These calculated values have been blurred a little, so none is exact.

The approximate HSE06 hybrid DFT prediction for the interfacial segregation energy relative to bulk In$_{0.5}$Al$_{0.5}$As of the S-for-As or S-for-P substitution at the heterointerface of In$_{0.5}$Al$_{0.5}$As on (001)-oriented InP (1.43 × 10¹⁴ atoms per square centimeter) is about -0.06 eV.
The approximate r2SCAN meta-GGA prediction for the interfacial segregation energy relative to bulk GaAs of O in place of As at the interface of Al0.5Ga0.5As on GaAs(001) (0.78×10¹⁴ per cm²) is about -0.98 eV.
Here the interfacial segregation energy relative to bulk In$_{0.25}$Ga$_{0.75}$N for an interstitial fluorine atom at the interface of In$_{0.25}$Ga$_{0.75}$N grown on (0001)-oriented GaN (2.85 × 10¹⁴ atoms per square centimeter) is given by approximate r2SCAN meta-GGA as -0.03 eV.
According to approximate r2SCAN meta-GGA, the interfacial segregation energy relative to bulk GaN for the Sc-for-Ga or Sc-for-In substitution at the heterointerface of In$_{0.25}$Ga$_{0.75}$N on (0001)-oriented GaN (2.85 × 10¹⁴ atoms per square centimeter) (remark: a nearly equal site gives another shift) equals about -0.1 eV.
The approximate r2SCAN meta-GGA data give the interfacial segregation energy relative to bulk Si$_{0.5}$Ge$_{0.5}$ for Te in place of Ge or Si at the interface of Si0.5Ge0.5 on Si(001) (1.69×10¹⁴ per cm²) (remark: the alloy is an ordered stand-in) as about 0.0 eV.
Property: interfacial segregation energy relative to bulk In$_{0.5}$Ga$_{0.5}$As; system: substitutional Mn on the Al, Ga or In site at the In$_{0.5}$Al$_{0.5}$As/In$_{0.5}$Ga$_{0.5}$As(001) heterointerface (1.44 × 10¹⁴ atoms per square centimeter); approximate r2SCAN meta-GGA value: about 0.0 eV.
